Approximate values: calculated results with some random noise added.

We report the approximate DFT-r2SCAN change in the band offsets of Si0.5Ge0.5 relative to Ge for an interstitial oxygen impurity at the film-substrate interface of Si0.5Ge0.5 on Ge(001) (1.55×10¹⁴ per cm²) (remark: the alloy is an ordered stand-in) as about 0.03 eV.
Within the approximate r²SCAN+rVV10 with HSE06 band edges approximation, the valence-band offset (film minus the substrate) for tetragonal PbTiO3 (210) grown on Ba3TiS5 (001) takes the value -1.19 eV.
Density functional theory with approximate DFT-HSE06 puts the binding energy (neutral defects, energy cost of separating the pair) for a nearest-neighbor N_O–Ti_In pair in c-diindium trioxide at 1.6 eV.
Based on approximate r²SCAN+rVV10 with HSE06 band edges, the Φ_Bn for CuAl2 (101) deposited on CuGaS2 (101) (remark: this method failed a lab check: a barrier's change between two metals on one substrate) is estimated at 0.85 eV.
System: H_i diffusion in 3C-carborundum (-1 charge state) (remark: The final single points moved r2SCAN's barrier by -0.21 eV, so it depends on the k-points, or on which electronic state a run finds; At the lowest form or the saddle a carrier is only weakly bound, and spreads over much of the supercell); functional: approximate DFT-r2SCAN; migration barrier for 3D diffusion: 1.74 eV.
The short answer is that the approximate DFT-r2SCAN binding energy (Te_As (q = +1) + V_Ga (q = -3) -> (Te_As-V_Ga) (q = -2), energy cost of separating the pair) for a nearest-neighbor Te_As–V_Ga pair in gallium monoarsenide (GaAs) (remark: v_Ga can rearrange into a lower defect) is 1.48 eV.
Modelling crystalline Ru3Ir on amorphous HfO2 with 2 O/nm² between them (remark: a learned potential made the glass; doubtful) with approximate r²SCAN with HSE06 band edges, one finds that the Φ_Bp is 2.89 eV.
Based on approximate r²SCAN with HSE06 band edges, the Φ_Bp for the InAs (001)/HfRh3 interface (remark: this method failed its lab check) is estimated at 0.5 eV.
For the shift of the VBO and CBO (AlAs − GaAs) of substitutional P on the As site at the AlAs/GaAs(001) interface (1.56×10¹⁴ per cm²), approximate DFT-r2SCAN yields about 0.01 eV.
